Machine-learning estimates, not calculations

| Formula | Functional | Remark | Work of separation W_sep [J/m²] |
|---|---|---|---|
| Bi(0001) on C(111) (diamond structure) | ML-estimated r2SCAN+rVV10 | this method failed its lab check | 0.4 |
| LaCu2 (10-11) [P6/mmm] grown on Li2Te (111) [Fm-3m] | ML-estimated r2SCAN+rVV10 | this method failed a lab check: work of separation | 0.8 |
| Fm-3m LaSe(100) on Cmcm Hf3AlN(001) | ML-estimated r2SCAN+rVV10 | - | 1.5 |
| CsPbF3 (100) [Pm-3m] grown on AlInP2 (100) [P-4m2] [zincblende (110)] | ML-estimated r2SCAN+rVV10 | - | 0.8 |
| PbSe (100) [Fm-3m] grown on KLaS2 (0001) [R-3m] | ML-estimated r2SCAN+rVV10 | - | 0.2 |